{"compound": "I41md TaP(101) on Ibam Ba2ZnSb2(010)", "method": "ML-r2SCAN+rVV10 with HSE06 band edges", "remark": "this method failed a lab check", "electron barrier [eV]": 0.21}
{"compound": "Nb₃Te₄(101̄0) (P6₃/m)/AlInAs₂(100) (P4̄m2) [zincblende (110)] stack", "method": "ML-r2SCAN+rVV10 with HSE06 band edges", "remark": "this method failed a lab check", "electron barrier [eV]": 0.67}
{"compound": "LaPb₃(100) (Pm3̄m)/Ba₄As₂O(101) (I4/mmm) stack", "method": "ML-r2SCAN+rVV10 with HSE06 band edges", "remark": "this method failed a lab check", "electron barrier [eV]": 0.16}
{"compound": "TiW(110) (Fd3̄m) [bcc (110)]/NaAlF₄(010) (Cmcm) stack", "method": "ML-r2SCAN+rVV10 with HSE06 band edges", "remark": "this method failed a lab check", "electron barrier [eV]": 2.34}
{"compound": "Re(0001) (P6₃/mmc)/Sr₃P₄(010) (Fdd2) stack", "method": "ML-r2SCAN+rVV10 with HSE06 band edges", "remark": "this method failed a lab check", "electron barrier [eV]": 0.55}
{"compound": "Pt(111) (Fm3̄m)/SrGa₄O₇(110) (C2/c) stack, fit 2", "method": "ML-r2SCAN+rVV10 with HSE06 band edges", "remark": "this method failed a lab check", "electron barrier [eV]": 1.64}
{"compound": "TiSi₂(010) (Cmcm)/AlSb(110) (F4̄3m) stack", "method": "ML-r2SCAN+rVV10 with HSE06 band edges", "remark": "this method failed a lab check", "electron barrier [eV]": 1.05}
{"compound": "Ti₂AlN(0001) (P6₃/mmc)/InP(110) (F4̄3m) stack", "method": "ML-r2SCAN+rVV10 with HSE06 band edges", "remark": "this method failed a lab check", "electron barrier [eV]": 0.21}
{"compound": "NiTe₂(0001) (P3̄m1)/Pr₂O₂S(0001) (P3̄m1) stack, fit 4", "method": "ML-r2SCAN+rVV10 with HSE06 band edges", "remark": "this method failed a lab check; 4f levels left out", "electron barrier [eV]": 2.61}
{"compound": "Al(100) (Fm3̄m)/ZnAl₂Se₄(100) (I4̄) stack", "method": "ML-r2SCAN+rVV10 with HSE06 band edges", "remark": "this method failed a lab check", "electron barrier [eV]": 1.41}
{"compound": "I41/amd YSi2(001) on Ima2 Ba2In2O5(100)", "method": "ML-r2SCAN+rVV10 with HSE06 band edges", "remark": "this method failed a lab check", "electron barrier [eV]": 0.27}
{"compound": "Mo(110) (Im3̄m)/NaMgF₃(010) (Pnma) stack", "method": "ML-r2SCAN+rVV10 with HSE06 band edges", "remark": "this method failed a lab check", "electron barrier [eV]": 3.20}